ML-r2SCAN+rVV10 predicts that Mg2SnS4 (I-42m, tetragonal) (300 K) has an isotope-pure lattice thermal conductivity (LTC) of 7 W m⁻¹ K⁻¹.
ML-r2SCAN+U gives Cu3NiO(PO4)2 (I212121) (at 300 K) an isotope-pure lattice thermal conductivity (LTC) of 3.1 W m⁻¹ K⁻¹.
ML-r2SCAN meta-GGA gives BeZn4O5 (P-4m2, tetragonal) (temperature: 300) a mean κ_lat at 300 K with no phonon–isotope scattering (r2SCAN phonon BTE) of 27 W m⁻¹ K⁻¹.
ML-r2SCAN+U predicts that LuCu5Sn3O12 (Pcca, orthorhombic) (300 K) has an isotope-pure lattice thermal conductivity (LTC) of 3 W m⁻¹ K⁻¹.
ML-r2SCAN meta-GGA predicts that Ac2HfS5 (Pnma, orthorhombic) (300 K) has an isotope-pure lattice thermal conductivity (LTC) of 2.1 W m⁻¹ K⁻¹.
ML-r2SCAN+rVV10 predicts that MgAl2S4 (Pmm2, orthorhombic) (temperature: 300) has a mean κ_lat at 300 K with no phonon–isotope scattering (r2SCAN phonon BTE) of 15 W m⁻¹ K⁻¹.
ML-r2SCAN meta-GGA predicts that BaU2Ga4O12 (C2/m) (at 300 K) has an isotope-pure lattice thermal conductivity (LTC) of 4 W m⁻¹ K⁻¹.
ML-r2SCAN meta-GGA gives Ba6TaTe3F29 (Fmmm) (at 300 K) an isotope-pure lattice thermal conductivity (LTC) of 0.6 W m⁻¹ K⁻¹.
ML-r2SCAN+U predicts that Cr4Bi3AsF24 (P-62c, hexagonal) (300 K) has an isotope-pure lattice thermal conductivity (LTC) of 1.0 W m⁻¹ K⁻¹.
ML-r2SCAN meta-GGA predicts that ordered AuIn0.5Ga0.5O2 (P-3m1, trigonal) has a mean κ_lat at 300 K with no phonon–isotope scattering (r2SCAN phonon BTE) of 15 W m⁻¹ K⁻¹.
ML-r2SCAN meta-GGA gives CsAgAl2Te4 (C2/c) a mean κ_lat at 300 K with no phonon–isotope scattering (r2SCAN phonon BTE) of 0.4 W m⁻¹ K⁻¹.
ML-r2SCAN meta-GGA gives CdGa4As4Se (R3m, rhombohedral) a mean κ_lat at 300 K with no phonon–isotope scattering (r2SCAN phonon BTE) of 12 W m⁻¹ K⁻¹.
ML-r2SCAN+U predicts that Ni2Si(Sb2O7)2 (C2/c, monoclinic) (300 K) has an isotope-pure lattice thermal conductivity (LTC) of 11 W m⁻¹ K⁻¹.
ML-r2SCAN meta-GGA predicts that K2Ge(BrO3)6 (R3m, rhombohedral) (300 K) has an isotope-pure lattice thermal conductivity (LTC) of 1.0 W m⁻¹ K⁻¹.
ML-r2SCAN meta-GGA gives Ba2PdGe2O8 (C2/m, monoclinic) (300 K) an isotope-pure lattice thermal conductivity (LTC) of 4 W m⁻¹ K⁻¹.
ML-r2SCAN meta-GGA gives KCdGaTe3 (I-42d, tetragonal) (temperature: 300) a mean κ_lat at 300 K with no phonon–isotope scattering (r2SCAN phonon BTE) of 0.7 W m⁻¹ K⁻¹.
ML-r2SCAN meta-GGA gives Na2IrTeO6 (P-1, triclinic) a mean κ_lat at 300 K with no phonon–isotope scattering (r2SCAN phonon BTE) of 5 W m⁻¹ K⁻¹.
ML-r2SCAN+rVV10 gives Ag2Cr2SiS6 (C2/m) (at 300 K) an isotope-pure lattice thermal conductivity (LTC) of 7 W m⁻¹ K⁻¹.
ML-r2SCAN+U gives KRbMgCrF6 (P1, triclinic) (300 K) an isotope-pure lattice thermal conductivity (LTC) of 1.5 W m⁻¹ K⁻¹.
ML-r2SCAN+rVV10 predicts that Y2Te2S (P21/m, monoclinic) (300 K) has an isotope-pure lattice thermal conductivity (LTC) of 2.3 W m⁻¹ K⁻¹.
ML-r2SCAN meta-GGA predicts that C12H30N2O14 (P-1, triclinic) (300 K) has an isotope-pure lattice thermal conductivity (LTC) of 1.5 W m⁻¹ K⁻¹.
ML-r2SCAN meta-GGA gives Sr4NF5 (Immm, orthorhombic) (300 K) an isotope-pure lattice thermal conductivity (LTC) of 3 W m⁻¹ K⁻¹.
ML-r2SCAN meta-GGA predicts that SiBa2 (I-42d) has a mean κ_lat at 300 K with no phonon–isotope scattering (r2SCAN phonon BTE) of 1.0 W m⁻¹ K⁻¹.
ML-r2SCAN+rVV10 predicts that LiSr4BiTe3 (P-3m1) (at 300 K) has an isotope-pure lattice thermal conductivity (LTC) of 2.8 W m⁻¹ K⁻¹.
ML-r2SCAN+rVV10 gives BaNiSc2S4 (Cmcm) a mean κ_lat at 300 K with no phonon–isotope scattering (r2SCAN phonon BTE) of 4 W m⁻¹ K⁻¹.
ML-r2SCAN+U gives Sr2Co5Ag3As5O20 (P-1, triclinic) (300 K) an isotope-pure lattice thermal conductivity (LTC) of 1.2 W m⁻¹ K⁻¹.
ML-r2SCAN+rVV10 predicts that CaAl2As2 (P63/mmc, hexagonal) (temperature: 300) has a mean κ_lat at 300 K with no phonon–isotope scattering (r2SCAN phonon BTE) of 13 W m⁻¹ K⁻¹.
ML-r2SCAN+U gives NiB4O7 (I4/mcm, tetragonal) (300 K) an isotope-pure lattice thermal conductivity (LTC) of 29 W m⁻¹ K⁻¹.
ML-r2SCAN+rVV10 gives Sr4GaFeI4 (C2/c, monoclinic) (temperature: 300) a mean κ_lat at 300 K with no phonon–isotope scattering (r2SCAN phonon BTE) of 0.8 W m⁻¹ K⁻¹.
ML-r2SCAN meta-GGA gives BSbO4 (P-3, trigonal) a mean κ_lat at 300 K with no phonon–isotope scattering (r2SCAN phonon BTE) of 15 W m⁻¹ K⁻¹.
ML-r2SCAN meta-GGA predicts that C9H24Cl2N2O (P1, triclinic) has a mean κ_lat at 300 K with no phonon–isotope scattering (r2SCAN phonon BTE) of 1.3 W m⁻¹ K⁻¹.
ML-r2SCAN+rVV10 gives Cs2ZnSiTe4 (Cc, monoclinic) a mean κ_lat at 300 K with no phonon–isotope scattering (r2SCAN phonon BTE) of 0.3 W m⁻¹ K⁻¹.